Within ML-r²SCAN, Al6ZnCo (space group I4/mmm, #139) is found to have a resistivity–mean free path product along the worst axis of 16 ×10⁻¹⁶ Ω m².
Co2CrIr (space group I-4m2, #119) was studied in ML-r²SCAN, where its resistivity–mean free path product along the worst axis equals 11 ×10⁻¹⁶ Ω m².
Within ML-r²SCAN, MgZr2Ru5Al2 (space group C2/c, #15) is found to have a resistivity–mean free path product along the worst axis of 20 ×10⁻¹⁶ Ω m².
Within ML-r²SCAN, Mg2Pd2Bi (space group P2/m, #10) is found to have a resistivity–mean free path product along the worst axis of 20 ×10⁻¹⁶ Ω m².